1. HfMo3NZr3 in P6_322, no. 182: ML-r²SCAN energy of formation -0.5 eV/atom
2. Ag3Au3Pt2Rh4 in R3m, no. 160: ML-r²SCAN energy of formation 0.0 eV/atom
3. AgSr2Y in P4mm, no. 99: ML-PBEsol energy of formation -0.1 eV/atom
4. O3ScSr in Pnma, no. 62: ML-r²SCAN energy of formation -3.1 eV/atom